Estimates for ideal, clean interfaces

{"formula": "Mo2B(101)/CaGeN2(001) interface", "xc": "ML-r2SCAN+rVV10", "remark": "this method failed a lab check: work of separation", "ideal work of separation [J m⁻²]": 2.98}
{"formula": "Rh(001)/Ti-ended 211 MAX-type Ti2SnC(0001) interface", "xc": "ML-r2SCAN+rVV10", "remark": "this method has passed no lab check, and failed one on pairs that react", "ideal work of separation [J m⁻²]": 6.25}
{"formula": "Ti(10-10)/GaO2H(100) interface", "xc": "ML-r2SCAN+rVV10", "remark": "this method failed a lab check: work of separation", "ideal work of separation [J m⁻²]": 4.8}
{"formula": "Li(110) on CeO2(110) (fluorite structure)", "xc": "ML-r2SCAN+rVV10", "remark": "this method failed a lab check: a work of adhesion's change between two substrates", "ideal work of separation [J m⁻²]": 2.32}
{"formula": "TaN(11-20) [P-62m]/Co2FeAl(100) interface", "xc": "ML-r2SCAN+rVV10", "ideal work of separation [J m⁻²]": 3.26}
{"formula": "PdSb2(100)/KCl(100) interface", "xc": "ML-r2SCAN+rVV10", "remark": "this method failed a lab check: work of separation", "ideal work of separation [J m⁻²]": 0.21}
{"formula": "Ta2C(0001)/B6O(01-12) interface", "xc": "ML-r2SCAN+rVV10", "remark": "this method failed a lab check: work of separation", "ideal work of separation [J m⁻²]": 4.24}
{"formula": "LuS(100)/CeO2(110) interface", "xc": "ML-r2SCAN+rVV10", "remark": "this method failed a lab check: work of separation", "ideal work of separation [J m⁻²]": 2.8}
{"formula": "NbFeSb(110)/rhombohedral MoS2(0001) interface", "xc": "ML-r2SCAN+rVV10", "ideal work of separation [J m⁻²]": 0.75}
{"formula": "Co2B(110)/Tm(0001) interface", "xc": "ML-r2SCAN+rVV10", "ideal work of separation [J m⁻²]": 4.49}
{"formula": "Sc2O2S(0001)/CdCN2(01-12) interface", "xc": "ML-r2SCAN+rVV10", "ideal work of separation [J m⁻²]": 0.62}
{"formula": "Nb5Si3(100)/Re(10-11) interface", "xc": "ML-r2SCAN+rVV10", "ideal work of separation [J m⁻²]": 5.03}